{"compound": "sodium niobate/AgTa0.25Nb0.75O3 on a (001) SrTiO3 substrate", "method": "an ML model of a dielectric-dependent hybrid+SOC", "remark": "this method failed a lab check", "ΔEv (NaNbO3 relative to AgTa0.25Nb0.75O3) [eV]": -0.94}
{"compound": "La5Ge3S", "space_group": "P63/mcm", "method": "ML-r2SCAN", "estimated band gap [eV]": 0.00}
{"compound": "Au11Mg4Sr3", "space_group": "Cmcm", "method": "ML-r2SCAN", "Drude plasma energy ħΩ_p [eV]": 3.79}
{"compound": "R-3m KLaTe2 (0001) covered by Pnma germanium selenide (100)", "method": "ML-r2SCAN+rVV10", "remark": "this method failed a lab check", "work of interfacial separation [J/m^2]": 0.21}
{"compound": "BaTlSZr(0 0 1) slab", "space_group": "P4/nmm", "method": "ML-r2SCAN+rVV10", "specific surface energy [J/m^2]": 0.49}
{"compound": "GeAsTe", "space_group": "Pnna", "system": "O on As's site, in the growth that favours it most", "method": "ML-r2SCAN+rVV10 with HSE06 band edges", "remark": "further charges may be stable", "defect formation enthalpy with the Fermi energy at midgap [eV]": 1.98}
{"compound": "P-3m1 CaZn2P2(0001) on P3121 Te(10-10)", "method": "ML-r2SCAN+rVV10 with HSE06 band edges", "ΔEv (CaZn2P2 relative to Te) [eV]": 0.05}
{"compound": "rhenium deposited on InGaP2 (001)", "method": "ML-r2SCAN", "interface energy [J/m^2]": 1.02}